Machine-learning estimates for known or invented materials (not calculations):

Formula, Functional, Remark, Work of separation W_sep [J m⁻²]
Pm-3m ScPt(110) on P2/c ScTaO4(010), ML-r2SCAN+rVV10, this method failed a lab check, 1.52